MnMoTeO$_{6}$ (space group P2$_{1}$2$_{1}$2) by ML-r²SCAN shifted to the HSE06 gap => predicted optical absorption onset relative to E$_{g}$ 0.110 eV